Crystal, Symmetry, System, Functional, Remark, ε(+/0) − Ev [eV]
ZnYAsO, P4/nmm, Sc replacing Y (ScY), ML-HSE06, further charges may be stable, 0.0
CuAgSb2Se4, P2_1/c, Cu vacancy (VCu), ML-DD-RSH-CAM, further charges may be stable, 0.0
SbO5P, C2/c, Sb-on-P antisite (SbP), ML-r²SCAN with HSE06 band edges, further charges may be stable, 1.2
Zn2Si2SbAs3, C2, Nb replacing Sb (NbSb), ML-DD-RSH-CAM, further charges may be stable, 0.1
Ag2HfF6, P-62m, S on F's site, ML-r²SCAN with HSE06 band edges, further charges may be stable, 1.5
Ca4Sb2O, I4/mmm, N replacing Sb (NSb), ML-r²SCAN+rVV10 with HSE06 band edges, further charges may be stable, 0.0
LiTaO3, R3c, H on O's site, ML-HSE06, further charges may be stable, 4.9
AgGa4Li3Se6S2, C2, Cr replacing Ga (CrGa), ML-r²SCAN+rVV10 with HSE06 band edges, further charges may be stable, 0.7
MgGa2TiO6, R3, Ga on Mg's site, ML-HSE06, further charges may be stable, 4.2
PtRb2O2, Immm, O vacancy (VO), ML-HSE06, further charges may be stable, 0.6
AlInN2, I-42d, interstitial H atom (H_i), ML-DD-RSH-CAM, further charges may be stable, 2.9
CaLi4F6, P4/mmm, Ca vacancy (VCa), ML-HSE06, further charges may be stable, 0.8
ZnCu2SiTe3S, Cm, P replacing Si (PSi), ML-r²SCAN with HSE06 band edges, further charges may be stable, 0.5
hafnium trisulfide (HfS3), P2_1/m, Br replacing S (BrS), ML-r²SCAN+rVV10 with HSE06 band edges, further charges may be stable, 1.9
BaMo3O10, P21/c, S on Ba's site, ML-r²SCAN with HSE06 band edges, further charges may be stable, 2.7
TaOI2, C2/m, F replacing O (FO), ML-r²SCAN+rVV10 with HSE06 band edges, further charges may be stable, 1.5